crystal, symmetry, case, functional, remark, result
Bi3Mn on amorphous Al2O3, -, -, ML-DFT (r2SCAN), a learned potential made the glass; this method failed a lab check, effective work function 4.37 eV
Ga2NiAl, F-43m, "neutral Ga vacancy, Ga-rich", ML-DFT (r2SCAN), -, formation energy -0.43 eV